Estimates, from a fitted model

For each compound: ML-estimated formation enthalpy [eV atom⁻¹]; ML-estimated thermal conductivity [W m⁻¹ K⁻¹]
Si0.94Tb0.06O2: -3.17, 4.93
Rb$_{5}$Te$_{3}$ (I4/m, #87): -1.13, 0.79
K$_{2}$Br: -1.28, 5.7
PrSeCl: -2.41, 1.40
La6In2SiO14: -3.34, 1.74
Ti$_{0.34}$Mg$_{0.66}$N: -1.31, 6.8
In$_{2}$FeF$_{9}$: -2.65, 3.37
HfAl2.14Au0.86: -0.58, 21.2